Task: estimate the ML-r2SCAN result for orthorhombic Pt₃InSb₂ (space group Cmcm, orthorhombic).
Answer: shear modulus G 38.1 GPa

Task: estimate the ML-r2SCAN+U result for orthorhombic Mn₃In₃O₇F₅ (space group Pna2₁, orthorhombic).
Answer: shear modulus G 58 GPa

Task: estimate the ML-r2SCAN+rVV10 result for LaPd3Sc2 (space group C2/m).
Answer: shear modulus G 26.7 GPa

Q: What does ML-r2SCAN give for rhombohedral TaPt₂₃Sb₁₂Te₁₂ (space group R3, rhombohedral)?
A: The shear modulus G is 33.6 GPa.

Task: estimate the ML-r2SCAN result for orthorhombic La₂Pd₂Pt (space group Immm, orthorhombic).
Answer: shear modulus G 20.4 GPa

Task: estimate the ML-r2SCAN+rVV10 result for hexagonal Ac₂Y₂MgSnGe₄ (space group P6̄m2, hexagonal).
Answer: shear modulus G 42.0 GPa

Task: estimate the ML-r2SCAN result for hexagonal Sc₇Sn₄P (space group P6₃/mcm, hexagonal).
Answer: shear modulus G 55 GPa

Q: What does ML-r2SCAN+rVV10 give for hexagonal SrAuCa (space group P6₃/mmc, hexagonal)?
A: The shear modulus G is 10.7 GPa.

Task: estimate the ML-r2SCAN+rVV10 result for rhombohedral ordered K₁.₅Rb₁.₅As (space group R3̄m, rhombohedral).
Answer: shear modulus G 7.6 GPa

Task: estimate the ML-r2SCAN result for tetragonal V₅W₂Rh (space group I4/mmm, tetragonal).
Answer: shear modulus G 104 GPa

Task: estimate the ML-r2SCAN result for orthorhombic Mo₃SiB₃ (space group Cmcm, orthorhombic).
Answer: shear modulus G 173 GPa

Task: estimate the ML-r2SCAN result for orthorhombic BaCuAl₂GeAs₃S₂ (space group C222, orthorhombic).
Answer: shear modulus G 30.8 GPa